Within ML-r2SCAN+rVV10, the (111̄) face of Sr₃As₁₄ (strontium arsenide) (space group P2₁/c, No. 14) is found to have a surface energy per unit area of 0.4 J/m2.
the Si/Al₀.₆₈₇₅Ga₀.₃₁₂₅As₀.₆₈₇₅P₀.₃₁₂₅ heterojunction (substrate: Si₀.₅Ge₀.₅(001)) was studied in ML-HSE06 with spin–orbit coupling (remark: this method failed a lab check), where its conduction band offset ΔEc (positive if lower in the first layer) equals 0.5 eV.